The room-temperature ML-estimated work function of Sb₀.₉₂Re₀.₀₈O₂ is 5.4 eV.
The ML-estimated photoelectric work function of La₀.₅₈Ca₀.₄₂B₆ (Pm-3m) is usually quoted as 3.56 eV.
The ML-estimated φ of AsSe₂ (room temperature) is 5.00 electron-volts.